a-HfSiO₄ covered by crystalline VWC₂
functional: ML-DFT-r2SCAN
remark: a learned potential made the glass; this method failed a lab check
effective work function: 4.64 eV